# Output of a DFT surrogate for materials that may not exist

According to ML-r2SCAN with HSE06 band edges, the V_F defect in FAlO2 [R-3m, rhombohedral] (remark: further charges may be stable) has a (0/-) acceptor level above the valence band of 4.3 eV.